{"formula": "InGa₁₁Al₄P₁₆", "sg": "I-42m", "case": "phosphorus vacancy", "xc": "ML-r2SCAN with HSE06 band edges", "remark": "further charges may be stable", "(0/−) thermodynamic transition level above the valence band edge [eV]": 1.42}
{"formula": "N", "sg": "Fd-3m", "case": "N vacancy", "xc": "ML-DD-RSH-CAM", "remark": "further charges may be stable", "(0/−) thermodynamic transition level above the valence band edge [eV]": 5.52}
{"formula": "lithium hexafluorotantalate (LiTaF₆)", "sg": "R-3", "case": "selenium replacing fluorine", "xc": "ML-DD-RSH-CAM", "remark": "further charges may be stable", "(0/−) thermodynamic transition level above the valence band edge [eV]": 8.33}
{"formula": "Ba₃In₂P₄", "sg": "Pnnm", "case": "potassium replacing barium", "xc": "ML-DD-RSH-CAM", "remark": "further charges may be stable", "(0/−) thermodynamic transition level above the valence band edge [eV]": 0.00}
{"formula": "NaCuTiS3", "sg": "Pnma", "case": "Al on Ti's site", "xc": "ML-r2SCAN with HSE06 band edges", "remark": "further charges may be stable", "(0/−) thermodynamic transition level above the valence band edge [eV]": 0.12}
{"formula": "CdBeTe2", "sg": "I-42d", "case": "interstitial Te", "xc": "ML-HSE06 hybrid DFT", "remark": "further charges may be stable", "(0/−) thermodynamic transition level above the valence band edge [eV]": 1.99}
{"formula": "Sr₃In₂P₄", "sg": "Pnnm", "case": "carbon replacing phosphorus", "xc": "ML-HSE06 hybrid DFT", "remark": "further charges may be stable", "(0/−) thermodynamic transition level above the valence band edge [eV]": 0.39}
{"formula": "Sr₂Mg(BO₃)₂", "sg": "C2/m", "case": "oxygen vacancy", "xc": "ML-r2SCAN with HSE06 band edges", "remark": "further charges may be stable", "(0/−) thermodynamic transition level above the valence band edge [eV]": 5.81}
{"formula": "Ca₅Al₂P₆", "sg": "Pbam", "case": "carbon replacing phosphorus", "xc": "ML-HSE06 hybrid DFT", "remark": "further charges may be stable", "(0/−) thermodynamic transition level above the valence band edge [eV]": 0.49}
{"formula": "zircon-type ZrSiO₄", "case": "niobium replacing zirconium", "xc": "ML-r2SCAN with HSE06 band edges", "remark": "further charges may be stable", "(0/−) thermodynamic transition level above the valence band edge [eV]": 5.96}
{"formula": "BiLiPdSe₃", "sg": "P2₁2₁2₁", "case": "antisite bismuth on the palladium sublattice", "xc": "ML-DD-RSH-CAM", "remark": "further charges may be stable", "(0/−) thermodynamic transition level above the valence band edge [eV]": 1.14}
{"formula": "silicon disulfide (SiS₂)", "sg": "Ibam", "case": "aluminum replacing silicon", "xc": "ML-DD-RSH-CAM", "remark": "further charges may be stable", "(0/−) thermodynamic transition level above the valence band edge [eV]": 1.22}
{"formula": "hexagonal perovskite Ba₅Ta₄O₁₅", "case": "tungsten replacing tantalum", "xc": "ML-r2SCAN with HSE06 band edges", "remark": "further charges may be stable", "(0/−) thermodynamic transition level above the valence band edge [eV]": 4.24}
{"formula": "Sr3BiP", "sg": "Pnma", "case": "S on P's site", "xc": "ML-r2SCAN+rVV10 with HSE06 band edges", "remark": "further charges may be stable", "(0/−) thermodynamic transition level above the valence band edge [eV]": 1.57}
{"formula": "NaCu₂TaSe₄", "sg": "Ama2", "case": "antisite copper on the sodium sublattice", "xc": "ML-r2SCAN+rVV10 with HSE06 band edges", "remark": "further charges may be stable", "(0/−) thermodynamic transition level above the valence band edge [eV]": 2.53}
{"formula": "Cs₃AsTe₃", "sg": "C2/m", "case": "tin replacing arsenic", "xc": "ML-r2SCAN with HSE06 band edges", "remark": "further charges may be stable", "(0/−) thermodynamic transition level above the valence band edge [eV]": 0.96}